These calculated values have been blurred a little, so none is exact

{"formula": "wurtzite AlN", "sg": "P63mc", "case": "1NN complex of C occupying one N site with a single Hf atom replacing Al", "xc": "approximate HSE06", "association energy for C_N(0) + Hf_Al(+1) → C_N–Hf_Al(+1) [eV]": 0.1}
{"formula": "HfO2", "sg": "Pca21", "case": "N substituting for O immediately neighbouring Ti on the Hf sublattice", "xc": "approximate HSE06", "remark": "some electrons of N_O–Ti_Hf(-6) may be the host's own; N_O–Ti_Hf(-6) may not be converged", "binding energy of the pair in charge state -6 [eV]": -0.06}